Approximate values from a learned model for known or invented materials (not simulated directly)

According to ML-r²SCAN, Hf in Cu at 700 K has a free energy of solute segregation to grain boundaries of -0.84 eV.
At the ML-r²SCAN level, the Pt impurity in HCP Co at T = 700 K shows a free energy of solute segregation to grain boundaries of -0.24 eV.
According to ML-r²SCAN, a solid solution of cadmium in cobalt at a temperature of 400 K has a free energy of solute segregation to grain boundaries of -0.68 eV.
According to ML-r²SCAN, a solid solution of thallium in copper at a temperature of 500 K has a free energy of solute segregation to grain boundaries of -0.75 eV.
At the ML-r²SCAN level, a solid solution of niobium in palladium at a temperature of 600 K shows a free energy of solute segregation to grain boundaries of -0.09 eV.
According to ML-r²SCAN, a solid solution of hydrogen in copper at a temperature of 900 K has a free energy of solute segregation to grain boundaries of -0.19 eV.
According to ML-r²SCAN, Zr in Al at 500 K has a free energy of solute segregation to grain boundaries of -0.45 eV.
At the ML-r²SCAN level, Bi in Ni at 450 K shows a free energy of solute segregation to grain boundaries of -1.16 eV.
At the ML-r²SCAN level, a solid solution of gold in titanium at a temperature of 800 K shows a free energy of solute segregation to grain boundaries of -0.33 eV.
At the ML-r²SCAN level, a solid solution of strontium in palladium at a temperature of 600 K shows a free energy of solute segregation to grain boundaries of -1.07 eV.
At the ML-r²SCAN level, a solid solution of zinc in rhodium at a temperature of 400 K shows a free energy of solute segregation to grain boundaries of -0.25 eV.
According to ML-r²SCAN, Ru in Rh at 500 K has a free energy of solute segregation to grain boundaries of -0.10 eV.
According to ML-r²SCAN, a solid solution of ruthenium in iridium at a temperature of 800 K has a free energy of solute segregation to grain boundaries of -0.07 eV.
According to ML-r²SCAN, a solid solution of nitrogen in aluminum at a temperature of 550 K has a free energy of solute segregation to grain boundaries of -0.36 eV.
At the ML-r²SCAN level, a solid solution of mercury in ruthenium at a temperature of 800 K shows a free energy of solute segregation to grain boundaries of -0.88 eV.
According to ML-r²SCAN, a solid solution of zinc in silver at a temperature of 600 K has a free energy of solute segregation to grain boundaries of -0.14 eV.
According to ML-r²SCAN, a solid solution of iodine in silver at a temperature of 800 K has a free energy of solute segregation to grain boundaries of -0.60 eV.
According to ML-r²SCAN, Y in Rh at 650 K has a free energy of solute segregation to grain boundaries of -1.19 eV.
At the ML-r²SCAN level, a solid solution of gallium in palladium at a temperature of 550 K shows a free energy of solute segregation to grain boundaries of -0.26 eV.
According to ML-r²SCAN, a solid solution of platinum in tungsten at a temperature of 600 K has a free energy of solute segregation to grain boundaries of -1.75 eV.
At the ML-r²SCAN level, a solid solution of tin in silver at a temperature of 750 K shows a free energy of solute segregation to grain boundaries of -0.13 eV.
At the ML-r²SCAN level, Ti in Co at 700 K shows a free energy of solute segregation to grain boundaries of -0.35 eV.
According to ML-r²SCAN, a solid solution of strontium in copper at a temperature of 750 K has a free energy of solute segregation to grain boundaries of -1.94 eV.
According to ML-r²SCAN, Ti in Cu at 750 K has a free energy of solute segregation to grain boundaries of -0.43 eV.